crystal	method	valence band offset (film relative to the substrate) [eV]
P-3m1 CaCd2As2(0001) deposited on P6_3mc ZnO(11-20)	ML-r²SCAN+rVV10 with HSE06 band edges	2.10
P3_121 Te(10-10) deposited on P4_12_12 SiO2(101), lattice match 2	ML-r²SCAN+rVV10 with HSE06 band edges	4.24